Output of a DFT surrogate for materials that may not exist (not first-principles results).

[ML-hybrid DFT (HSE06)] a-Si0.81Y0.15Mg0.04O1.885 (remark: a learned potential made the glass): estimated energy gap including band tails = 5.93 eV
[ML-r2SCAN+D3] a-Ge0.29Sb0.15Se0.56 (remark: a learned potential made the glass): estimated electronic gap not counting tail states = 1.51 eV
[ML-hybrid DFT (HSE06)] amorphous Si23Ge6Sb8Te63 (remark: a learned potential made the glass): estimated electronic gap not counting tail states = 1.61 eV
[ML-hybrid DFT (HSE06)] a-Ga0.27Si0.11S0.62 (remark: a learned potential made the glass): estimated electronic gap not counting tail states = 3.14 eV
[ML-DFT (r2SCAN)] amorphous Sb74La26 oxynitride with 13% N (remark: a learned potential made the glass): estimated energy gap including band tails = 2.50 eV
[ML-hybrid DFT (HSE06)] amorphous Sb15S65Te20 (remark: a learned potential made the glass): estimated electronic gap not counting tail states = 1.65 eV
[ML-r2SCAN+D3] a-Ga0.69Ge0.13Te0.18 (remark: a learned potential made the glass): estimated electronic gap not counting tail states = 1.44 eV
[ML-DFT (r2SCAN)] a-SiSrYOxNy (Si:Sr:Y = 38:32:30, O:N = 93:7) (remark: a learned potential made the glass): estimated energy gap including band tails = 3.68 eV
[ML-r2SCAN+D3] a-Ga0.11Ge0.22As0.13S0.54 (remark: a learned potential made the glass): estimated electronic gap not counting tail states = 1.92 eV
[ML-hybrid DFT (HSE06)] amorphous Si50Sr31La19 oxide (remark: a learned potential made the glass): estimated energy gap including band tails = 5.52 eV
[ML-hybrid DFT (HSE06)] amorphous Si64Mg36 oxynitride with 30% N (remark: a learned potential made the glass): estimated energy gap including band tails = 4.34 eV
[ML-DFT (r2SCAN)] amorphous Si86Y9Sc5 oxynitride with 28% N (remark: a learned potential made the glass): estimated energy gap including band tails = 3.48 eV
[ML-hybrid DFT (HSE06)] amorphous Si47Ti35Y18 oxynitride with 20% N (remark: a learned potential made the glass): estimated energy gap including band tails = 3.44 eV
[ML-r2SCAN+D3] a-Si0.2Sb0.06S0.74 (remark: a learned potential made the glass): estimated electronic gap not counting tail states = 2.42 eV
[ML-hybrid DFT (HSE06)] amorphous Al51Sb25Ta24 oxide (remark: a learned potential made the glass): estimated energy gap including band tails = 4.59 eV
[ML-DFT (r2SCAN)] a-SiTaMgOxNy (Si:Ta:Mg = 67:18:15, O:N = 77:23) (remark: a learned potential made the glass): estimated energy gap including band tails = 2.80 eV
[ML-DFT (r2SCAN)] amorphous Y41Si37Mg22 oxide (remark: a learned potential made the glass): estimated energy gap including band tails = 4.47 eV
[ML-DFT (r2SCAN)] a-Si0.47Ta0.3Ca0.23O1.92 (remark: a learned potential made the glass): estimated energy gap including band tails = 4.00 eV
[ML-hybrid DFT (HSE06)] Si26.4Y5.5Ti2.4O65.8 glass (remark: a learned potential made the glass): estimated energy gap including band tails = 4.99 eV
[ML-hybrid DFT (HSE06)] amorphous Ge79La14Ti7 oxynitride with 20% N (remark: a learned potential made the glass): estimated energy gap including band tails = 3.78 eV
[ML-DFT (r2SCAN)] a-Si0.49Sc0.3Ta0.21O1.955 (remark: a learned potential made the glass): estimated energy gap including band tails = 4.04 eV
[ML-hybrid DFT (HSE06)] amorphous Ge58Al36Ti6 oxynitride with 17% N (remark: a learned potential made the glass): estimated energy gap including band tails = 3.81 eV
[ML-DFT (r2SCAN)] a-GeOxNy (O:N = 83:17) (remark: a learned potential made the glass): estimated energy gap including band tails = 2.80 eV
[ML-DFT (r2SCAN)] a-Al0.7La0.16Si0.14O1.57 (remark: a learned potential made the glass): estimated energy gap including band tails = 4.22 eV
[ML-DFT (r2SCAN)] a-Si0.77Mg0.2Sr0.03O1.77 (remark: a learned potential made the glass): estimated energy gap including band tails = 4.48 eV
[ML-r2SCAN+D3] amorphous Ge10Si11Te62Se17 (remark: a learned potential made the glass): estimated electronic gap not counting tail states = 1.12 eV
[ML-hybrid DFT (HSE06)] a-Si0.93Y0.07O1.965 (remark: a learned potential made the glass): estimated energy gap including band tails = 6.26 eV
[ML-hybrid DFT (HSE06)] amorphous Si32S11Te33Se24 (remark: a learned potential made the glass): estimated electronic gap not counting tail states = 2.28 eV
[ML-r2SCAN+D3] a-As0.09Sb0.09Te0.19S0.63 (remark: a learned potential made the glass): estimated electronic gap not counting tail states = 1.35 eV
[ML-hybrid DFT (HSE06)] a-Al0.79Ti0.21O1.605 (remark: a learned potential made the glass): estimated energy gap including band tails = 4.45 eV
[ML-hybrid DFT (HSE06)] a-Ge0.69Mg0.31O1.69 (remark: a learned potential made the glass): estimated energy gap including band tails = 4.51 eV
[ML-hybrid DFT (HSE06)] a-Ge0.23Si0.06Sb0.15Te0.44Se0.12 (remark: a learned potential made the glass): estimated electronic gap not counting tail states = 1.44 eV